ML-r²SCAN gives a neutral O vacancy (V_O) in Ta4In4LaRa7O24 (P-42m) (O-rich) a formation energy of 4.5 eV.
ML-r²SCAN, without spin-orbit coupling, over all directions predicts that Ca2OBr2 (Ibam) has a mean electron effective mass of 0.5 electron masses.
ML-r²SCAN predicts that Pt18FeV4Mn3Ta6 (P-3m1) has an estimated band gap of 0.0 eV.
ML-r²SCAN+rVV10 gives MgBa3Te2S3 (P21) a bulk modulus of 34 GPa.